{"formula": "In0.375Al0.375Ga0.25As/In0.125Al0.875As heterojunction, (001) orientation, at the in-plane lattice constant of GaP", "xc": "ML-HSE06 + SOC", "remark": "this method failed a lab check", "band offset CBM(In0.125Al0.875As) − CBM(In0.375Al0.375Ga0.25As) [eV]": -0.15}
{"formula": "HfSnIrSe6", "sg": "C2", "xc": "ML-r2SCAN+rVV10", "K0 [GPa]": 39.0}
{"formula": "Ti3CuB12Pd8W3", "sg": "Pmm2", "xc": "ML-DFT (r2SCAN)", "ΔEf [eV per atom]": -0.46}
{"formula": "Hf10Ga3Sb3", "sg": "P-62m", "case": "(0001) surface", "xc": "an ML model of the study of adsorption in HSE06+D4 (starting from r2SCAN's structures)", "E_ads(F) from HSE06+D4 [eV]": -3.31}